Provenance: each value below was estimated by a machine-learned model emulating the named method, and none was calculated or measured. Some random noise has been added.

For the interface between Pt(111) and RuO2(110) (rutile type) containing 6.4e14 H atoms per square centimetre (remark: not checked against measurements), ML-r2SCAN meta-GGA gives the work of separation as 1.10 J m⁻².
If you need the relaxed work of separation (cost per unit area of detaching the film, with the impurity on the more favourable face) for Sn(100) bonded to HfN(001) (rock salt type) with B at an areal density of 11.6 nm^-2 in between (remark: this method has passed no lab check, and failed one on pairs that react), ML-r²SCAN+rVV10 gives 1.8 J m⁻².
This section concerns the Ag(111)/YB6(111) (calcium hexaboride type) junction incorporating S at 0.38 monolayer coverage (remark: this method has passed no lab check, and failed one on pairs that react), whose interfacial work of separation in ML-r²SCAN+rVV10 is about 0.4 J m⁻².
The entry for Au(111) deposited over 5.5 atoms/nm² of Al on WO3(001) (monoclinic tungsten trioxide type) (remark: this method failed a lab check: a work of adhesion's change between two substrates) records the ML-r²SCAN+rVV10 work of separation after relaxation as 1.24 J m⁻².
For a layer of Os(0001) on a substrate of B-ended ScB2(0001) (aluminium diboride type) with F at a dose of 3.3e14 cm^-2 sandwiched between them (remark: this method has passed no lab check, and failed one on pairs that react), the relaxed separation work (lower of the values for leaving the impurity on the film or on the substrate) at the ML-r²SCAN+rVV10 level of theory is 4.2 J m⁻².
ML-r2SCAN meta-GGA predicts the relaxed work of separation for an interface holding 3.6 atoms of O per square nanometre between Sb(0001) and TiSi2(001) (C54 structure) (remark: not checked against measurements) to be about 0.38 J m⁻².
The value we adopt for the ML-r²SCAN+rVV10 relaxed separation energy per unit area of AlF3(01-12) (rhombohedral trifluoride type) covered first with F at a coverage of 0.69 ML and then with Cu(111) (remark: this method failed a lab check: a work of adhesion's change between two substrates) is 0.69 J m⁻².
If ML-r2SCAN meta-GGA is used for the NiAl(110)/Ti2N(110) (anti-rutile type) stack with an amount of N equivalent to 1/3 ML between the layers (remark: not checked against measurements), the resulting work of adhesion (energy per area to part the interface into relaxed surfaces, leaving the impurity where the energy is lower) is 1.55 J m⁻².
The table lists the ML-r2SCAN meta-GGA relaxed work of separation (impurity left on the energetically preferred surface) for Ta(110) on HfO2(001) (baddeleyite structure) with N at 13.3 atoms per nm² where the two meet (remark: not checked against measurements) as about 0.76 J m⁻².
The predicted film-substrate work of separation (including relaxation, with the impurity remaining on the surface where it is more stable) for the Ag(111)/TaN-ended Ta2N(-12-11) (ε-Fe2N type) interface with 6.9 atoms of C per square nanometre (remark: this method has passed no lab check, and failed one on pairs that react), using ML-r²SCAN+rVV10, is 1.47 J m⁻².
Result for the Ag(111)/SrO(001) (rock salt type) boundary decorated with Si at a dose of 1.2e15 cm^-2 (remark: this method failed a lab check: a work of adhesion's change between two substrates), ML-r²SCAN+rVV10 level, relaxed adhesion energy (work per area to split the interface, minimized over which surface keeps the impurity): about 1.0 J m⁻².
Modelling Pb(001) on B-ended NbB2(0001) (aluminium diboride type) with Cl at 1.75 monolayer coverage where the two meet (remark: not checked against measurements) with ML-r2SCAN meta-GGA, one finds that the relaxed work of separation is 0.06 J m⁻².
The ML-r2SCAN meta-GGA work of separation (relaxed separated slabs minus the joined interface, per unit area, with the impurity on its preferred side) for the Ag(111)/ZrO2(001) (tetragonal zirconia structure) boundary decorated with 5.4e14 N atoms per square centimetre (remark: not checked against measurements) is 0.3 J m⁻².
[ML-r2SCAN meta-GGA] The film-substrate work of separation (including relaxation, with the impurity remaining on the surface where it is more stable) for C-ended WC(0001) (tungsten carbide type) coated with Pd(001), with 11.4 atoms/nm² of S at the boundary (remark: not checked against measurements) is 1.2 J m⁻².
Estimated relaxed separation work (lower of the values for leaving the impurity on the film or on the substrate) for YF3(010) (β-YF3 type) covered first with C at an areal density of 7.2 nm^-2 and then with Cu(111) (remark: this method failed a lab check: a work of adhesion's change between two substrates) (ML-r²SCAN+rVV10): 0.5 J m⁻².
